Estimated by a model fitted to DFT

Mg2SiO4(100) grown on ScPO4(110)
functional: ML-r2SCAN+rVV10
work of separation: 0.83 J/m²

In(101) grown on NbAs2(001)
functional: ML-r2SCAN+rVV10
work of separation: 1.96 J/m²

R-3m MgAl2Se4(0001) on R-3m Ba3Nb2O8(0001)
functional: ML-r2SCAN+rVV10
work of separation: 0.22 J/m²

rock salt-structured TaN(110) covered by Rh(111)
functional: ML-r2SCAN+rVV10
remark: this method has passed no lab check, and failed one on pairs that react
work of separation: 4.53 J/m²